Estimated by a model fitted to DFT

## C2/c Y2MoO6(100) on I-42m Cu2ZnGeSe4(001)
ML-estimated r2SCAN+rVV10 results
ideal work of separation (W_sep): 0.6 J/m²

## cubic HoTe(100) on top of orthorhombic TiSi(001)
ML-estimated r2SCAN+rVV10 results
ideal work of separation (W_sep): 1.4 J/m²

## hexagonal VB2(10-12) on top of cubic Ir3Ge7(100)
ML-estimated r2SCAN+rVV10 results
ideal work of separation (W_sep): 3.2 J/m²

## rhombohedral YOF(0001) on top of orthorhombic SrGa2Te4(110)
ML-estimated r2SCAN+rVV10 results
ideal work of separation (W_sep): 0.3 J/m²

## SiO2(001) [P41212] on top of rhombohedral CaPdF6(10-11)
ML-estimated r2SCAN+rVV10 results
ideal work of separation (W_sep): 1.4 J/m²

## Cu(001) on LaAlO3(10−10) (rhombohedral perovskite structure)
ML-estimated r2SCAN+rVV10 results
remark: this method failed a lab check: a work of adhesion's change between two substrates
separation work: 1 J/m²

## I41md NbP(001) on Fm-3m Ni(111)
ML-estimated r2SCAN+rVV10 results
ideal work of separation (W_sep): 4.6 J/m²

## monoclinic HfO2(111) on top of tetragonal BiOI(001)
ML-estimated r2SCAN+rVV10 results
ideal work of separation (W_sep): 0.3 J/m²

## hexagonal TaB2(10-11) on top of body-centered cubic Li(110)
ML-estimated r2SCAN+rVV10 results
ideal work of separation (W_sep): 2.2 J/m²

## cubic TiRu(110) on top of rhombohedral PdCoO2(01-12)
ML-estimated r2SCAN+rVV10 results
ideal work of separation (W_sep): 3.7 J/m²

## Pm-3m YbIn(111) on Pm-3m LuMg(100)
ML-estimated r2SCAN+rVV10 results
ideal work of separation (W_sep): 2.3 J/m²

## Pnma SrHfO3(001) on Fm-3m Ba2MgWO6(110)
ML-estimated r2SCAN+rVV10 results
ideal work of separation (W_sep): 1.4 J/m²

## orthorhombic ZrSi(111) on top of orthorhombic GeF2(011)
ML-estimated r2SCAN+rVV10 results
remark: this method failed a lab check: work of separation
ideal work of separation (W_sep): 0.9 J/m²

## trigonal Ta2C(10-10) on top of orthorhombic K2S3(110)
ML-estimated r2SCAN+rVV10 results
remark: this method failed a lab check: work of separation
ideal work of separation (W_sep): 2.4 J/m²

## CsCl-type PrMg(100) on top of bct In(101)
ML-estimated r2SCAN+rVV10 results
ideal work of separation (W_sep): 2 J/m²

## orthorhombic TiSi(210) on top of tetragonal Zr9S2(001)
ML-estimated r2SCAN+rVV10 results
ideal work of separation (W_sep): 3.2 J/m²

## film of Zr(0001) on MoN(0001) (δ-MoN structure)
ML-estimated r2SCAN+rVV10 results
remark: this method has passed no lab check, and failed one on pairs that react
separation work: 5.2 J/m²

## cubic Fe(110) on top of cubic RuAl(111)
ML-estimated r2SCAN+rVV10 results
ideal work of separation (W_sep): 4.2 J/m²

## Pm-3m NdCd(100) on Pnma PtGe(001)
ML-estimated r2SCAN+rVV10 results
ideal work of separation (W_sep): 3.2 J/m²

## L12 Ni3Si(111) on top of orthorhombic PtGe2(110)
ML-estimated r2SCAN+rVV10 results
ideal work of separation (W_sep): 2.5 J/m²

## rhombohedral Cs2O(10-14) on top of cubic ZnSe(100)
ML-estimated r2SCAN+rVV10 results
ideal work of separation (W_sep): 1 J/m²

## cubic LuMg(100) on top of rhombohedral HgIn(01-12)
ML-estimated r2SCAN+rVV10 results
ideal work of separation (W_sep): 2.6 J/m²

## body-centered cubic Ta(111) on top of cubic AlP(110)
ML-estimated r2SCAN+rVV10 results
remark: this method failed a lab check: work of separation
ideal work of separation (W_sep): 3.1 J/m²

## Ca(111) on V2C(110) (ζ-Fe2N structure)
ML-estimated r2SCAN+rVV10 results
remark: this method has passed no lab check, and failed one on pairs that react
separation work: 2.3 J/m²